Calculated results with some random noise added

{"compound": "4H-SiC", "system": "P_C substitutional defect and an extra C atom between lattice sites on neighbouring sites", "method": "approximate HSE06", "fixed-charge binding energy (q = -1) [eV]": 0.95}